Estimates, from a fitted model

# ML-estimated dielectric constant
Al0.8B0.2N = 10
Ba5Sb4O15 = 17
Zn0.6Cu1.4O = 10
Ba2CdSi2O7 = 10
MgGeTeO6 (P312) = 10
Sr2Y0.4Tm0.6NbCe0.016O6.032 = 29
HfZnO3 = 20
Sr2GdTaO6 = 28
PtBr = 8
BaSnGeO5 = 12
BaTiP2S2O6 = 13
Sm2S0.94Se0.06O2 = 15
KFe(MoO4)2 = 9
AgFe0.1Co0.9S2O8 = 7.6
SmCd4Bi3O10 = 25
CaTiBr6 = 9